Estimates, from a fitted model

Columns: ML-estimated energy gap [electron-volts]; ML-estimated melting point [kelvin]; ML-estimated highest phonon frequency [cm⁻¹]; ML-estimated total thermal conductivity [W/(m K)]
NaFeSbN2F3 is 2.4 835 914 2.03
Na0.15Ti0.85O2 [I41/amd] is 3.2 1672 885 3.25
SrV$_{2}$SeO$_{8}$ is 2.4 1126 984 1.73
KTa$_{3}$(LaO$_{3}$)$_{4}$ is 2.4 2146 751 2.56
NaTa2PSe10 is 1.4 982 440 0.92
Cs$_{6}$ZnSn$_{4}$Sb$_{2}$P$_{6}$ is 1.1 952 354 0.79
Rb$_{2}$ZnSe$_{10}$ is 1.9 691 269 0.56
KYSe$_{0.05}$S$_{1.95}$ is 3.9 1857 282 3.69
CsCdBr$_{1.29}$Cl$_{1.71}$ is 4.4 795 237 0.72
CuMnGeS$_{4}$ is 1.6 1059 404 1.45
Ag$_{1.8432}$Ba$_{0.0768}$O$_{0.9}$N$_{0.18}$ is 1.2 1009 690 0.73
Rb$_{0.8}$Cs$_{0.2}$F is 9.8 1000 181 1.02
Sn$_{0.92}$Eu$_{0.08}$S$_{2}$ is 1.9 1063 353 2.50
Na$_{2}$Mo$_{0.3}$W$_{0.7}$H$_{4}$O$_{6}$ is 4.3 636 2386 1.45
Ga$_{0.94}$Co$_{0.06}$N is 2.9 2116 703 33.9
Ca$_{4}$Mg$_{4}$ZnW$_{2}$N$_{10}$ is 2.7 1699 866 3.48
H0.1Li0.9InSi2O6 is 5.7 1719 1180 4.97
KHg4Ga5Se12 is 1.8 1043 286 0.74
Na0.05Li2.95P is 2.0 1284 475 4.09
I$_{2}$O$_{7}$ is 3.1 465 910 5.6
Mn$_{0.9}$Zn$_{0.1}$SiN$_{2}$ [Pna2$_{1}$] is 3.6 1889 961 11.2
Rb$_{3}$Gd$_{3}$MoS$_{8}$ is 1.8 1490 389 1.10
Zn(LaO$_{3}$)$_{2}$ is 3.9 1705 787 2.78
NaInSnSe$_{4}$ is 2.0 886 256 1.07